Machine-learning estimates for materials that may not exist (not calculations):

Within ML-HSE06 with spin–orbit coupling, AlAs0.125Sb0.875/GaAs0.3125Sb0.6875 on In0.5Ga0.5As(001) (remark: this method failed a lab check) is found to have a valence-band edge of AlAs0.125Sb0.875 above that of GaAs0.3125Sb0.6875 of -0.28 eV.
In0.3125Ga0.6875As0.125Sb0.875/Al0.1875Ga0.8125Sb on GaSb(110) was studied in ML-HSE06 with spin–orbit coupling (remark: this method failed a lab check), where its valence-band edge of In0.3125Ga0.6875As0.125Sb0.875 above that of Al0.1875Ga0.8125Sb equals 0.11 eV.
the In0.1875Ga0.8125N/In0.0625Al0.625Ga0.3125N interface, strained to GaN (0001) was studied in ML-HSE06 with spin–orbit coupling (remark: this method failed a lab check), where its valence-band edge of In0.1875Ga0.8125N above that of In0.0625Al0.625Ga0.3125N equals 0.57 eV.
Within ML-HSE06 with spin–orbit coupling, In0.1875Al0.8125As/Hg0.0625Mg0.9375S0.6875Te0.3125 on InP(110) (remark: this method failed a lab check) is found to have a valence-band edge of In0.1875Al0.8125As above that of Hg0.0625Mg0.9375S0.6875Te0.3125 of 0.85 eV.
the Al0.5625Ga0.4375As0.4375Sb0.5625/In0.5625Al0.125Ga0.3125As interface, strained to InP (001) was studied in ML-HSE06 with spin–orbit coupling (remark: this method failed a lab check), where its valence-band edge of Al0.5625Ga0.4375As0.4375Sb0.5625 above that of In0.5625Al0.125Ga0.3125As equals 0.28 eV.
Within ML-HSE06 with spin–orbit coupling, In0.3125Al0.6875As/In0.4375Ga0.5625As0.0625P0.9375 on Si(001) (remark: this method failed a lab check) is found to have a valence-band edge of In0.3125Al0.6875As above that of In0.4375Ga0.5625As0.0625P0.9375 of 0.21 eV.
Mg0.25Zn0.75O/Mg0.375Zn0.625O on ZnO(10−10) was studied in ML-HSE06 with spin–orbit coupling (remark: this method failed a lab check), where its valence-band edge of Mg0.25Zn0.75O above that of Mg0.375Zn0.625O equals 0.14 eV.
the Si0.6875Zn0.3125/Ge0.9375Sn0.0625 interface, strained to Ge (001) was studied in ML-HSE06 with spin–orbit coupling (remark: this method failed a lab check), where its valence-band edge of Si0.6875Zn0.3125 above that of Ge0.9375Sn0.0625 equals -0.56 eV.